Values estimated by a neural network for known or invented materials:

When the KSb0.5Ta0.5O3/NaSb0.5Ta0.5O3 heterojunction, (001) orientation, at the in-plane lattice constant of BaHf0.25Ti0.75O3 is calculated with an ML model of a dielectric-dependent hybrid + spin-orbit coupling (remark: this method failed a lab check), the conduction-band edge of NaTa0.5Sb0.5O3 above that of KTa0.5Sb0.5O3 is -0.10 eV.
When the β-Ga1.5Al0.5O3/β-In0.5Al0.5GaO3 heterojunction, (−201) orientation, at the in-plane lattice constant of β-AlGaO3 is calculated with an ML model of a dielectric-dependent hybrid + spin-orbit coupling (remark: this method failed a lab check), the conduction-band edge of β-Al0.5In0.5GaO3 above that of β-Al0.5Ga1.5O3 is -0.37 eV.